Estimates for ideal, clean interfaces

Within surrogate r²SCAN+rVV10, Tl(0001) on a Zr-ended CaZrO3(010) substrate (remark: this method failed a lab check: a work of adhesion's change between two substrates) is found to have an ideal work of separation (W_sep) of 0.6 J m⁻². P63mc BeO(11-20) on Pnma BiF3(100) was studied in surrogate r²SCAN+rVV10, where its separation work equals 1.1 J m⁻². P-3m1 BaMg2Sb2(10-11) with a Fm-3m HfO2(111) overlayer was studied in surrogate r²SCAN+rVV10, where its separation work equals 0.69 J m⁻². Within surrogate r²SCAN+rVV10, Pm-3m HoTl(110) with a P42/mnm MoO2(100) overlayer is found to have a separation work of 2.47 J m⁻².